Machine-learning estimates, not calculations

surrogate r2SCAN+rVV10 run on Fm-3m YH2(111) on Pm-3m HoTl(100) finished: separation work = 1.61 J/m²
surrogate r2SCAN+rVV10 run on tetragonal Bi2O2Te(112) on top of orthorhombic Ba2ZnBi2(011) finished: separation work = 0.95 J/m²
surrogate r2SCAN+rVV10 run on P-3m1 BaMg2P2(0001) on I4/mmm Cs2HgO2(001) finished: separation work = 0.32 J/m²
surrogate r2SCAN+rVV10 run on monoclinic NbSe3(001) on top of cubic Si(111) (remark: this method failed a lab check: work of separation) finished: separation work = 1.76 J/m²
surrogate r2SCAN+rVV10 run on AlB2-type ThNi2(10-11) on top of P-Ti3AlC(111) finished: separation work = 3.77 J/m²
surrogate r2SCAN+rVV10 run on tetragonal ZnF2(100) on top of monoclinic Ag2SiS3(001) finished: separation work = 0.42 J/m²
surrogate r2SCAN+rVV10 run on orthorhombic CrB(010) on top of orthorhombic LaRh(010) finished: separation work = 3.16 J/m²
surrogate r2SCAN+rVV10 run on cubic MgAu(110) on top of cubic Si(100) (remark: this method failed a lab check: work of separation) finished: separation work = 1.96 J/m²
surrogate r2SCAN+rVV10 run on orthorhombic perovskite GdGaO3(001) on top of cubic SrTiO3(110) finished: separation work = 3.13 J/m²
surrogate r2SCAN+rVV10 run on P6/mmm SrPd5(10-10) on I41/a BaMoO4(001) (remark: this method failed a lab check: work of separation) finished: separation work = 0.89 J/m²
surrogate r2SCAN+rVV10 run on stannite-type Cu2CdGeTe4(110) on top of cubic InAs(110) finished: separation work = 0.73 J/m²
surrogate r2SCAN+rVV10 run on WC-type ZrTe(10-10) on top of monoclinic Y2MoO6(010) (remark: this method failed a lab check: work of separation) finished: separation work = 0.93 J/m²
surrogate r2SCAN+rVV10 run on P63mc MoN(10-11) on P63/mmc V2GaC(0001) finished: separation work = 4.83 J/m²
surrogate r2SCAN+rVV10 run on AlB2-type YbSi2(10-11) on top of 3C-Ag(111) finished: separation work = 1.71 J/m²
surrogate r2SCAN+rVV10 run on orthorhombic PtSi(100) on top of orthorhombic Na2PtO2(011) (remark: this method failed a lab check: work of separation) finished: separation work = 1.23 J/m²
surrogate r2SCAN+rVV10 run on orthorhombic TiP2S6(100) on top of defect chalcopyrite ZnAl2Se4(100) finished: separation work = 0.34 J/m²